{"compound": "CuPdO3", "space_group": "#148", "system": "neutral oxygen vacancy, O-rich", "method": "ML-r²SCAN", "formation energy [eV]": 1.89}
{"compound": "LiBC4O8", "space_group": "#62", "system": "neutral carbon vacancy, C-rich", "method": "ML-r²SCAN", "formation energy [eV]": 2.94}
{"compound": "Zn4ThN4", "space_group": "#125", "system": "neutral nitrogen vacancy, N-rich", "method": "ML-r²SCAN", "formation energy [eV]": 1.15}
{"compound": "SnPbN4", "space_group": "#12", "system": "neutral nitrogen vacancy, N-rich", "method": "ML-r²SCAN", "formation energy [eV]": 0.30}